Estimated by a model fitted to DFT

ML-r2SCAN predicts that Zr migration by the interstitial mechanism in YF3 (Pnma) (orthorhombic, charge +4) has a migration barrier of 2.33 eV.
ML-r2SCAN gives Mn_W + V_W complex in W (bcc) a migration barrier of 1.96 eV.
ML-r2SCAN gives migration of interstitial palladium in ZrO2 (P42/nmc) (tetragonal, charge 0) a long-range migration barrier of 1.23 eV.
estimated r2SCAN predicts that Lu in interstitial configuration with charge +3 in ZnSe (zinc-blende) has a migration barrier of 1.32 eV.
ML-predicted HSE06 gives Cu atom at an interstitial site with charge +2 in Si2N2O (orthorhombic) an activation energy for migration of 0.42 eV.
surrogate r2SCAN predicts that interstitial Au atoms, q = +1 in CdTe (zinc-blende) has a migration enthalpy of 0.49 eV.
surrogate r2SCAN gives the Y_Hf–V_Hf complex in charge state -5 in HfO2 (Pca21) (polar orthorhombic) a long-range migration barrier of 2.91 eV.
ML-HSE06 predicts that Cr on interstitial sites carrying total charge +3 in SiGe (F-43m) (ordered zinc-blende) has a migration barrier of 1.25 eV.
estimated r2SCAN gives Bi_Si bound to a nearest-neighbour Si vacancy in the 0 charge state in 4H-SiC a hopping barrier for long-range diffusion of 5.17 eV.
ML-predicted r2SCAN predicts that the S interstitial with charge 0 in AlAs (zinc-blende) has a long-range migration barrier of 1.12 eV.
ML-predicted r2SCAN predicts that the Si interstitial [-2] in Al2O3 (corundum) has a migration enthalpy of 1.78 eV.
estimated r2SCAN predicts that vacancy-assisted Mo on Ti sites (with V_Ti), q = -2 in rutile TiO2 has a migration enthalpy of 2.3 eV.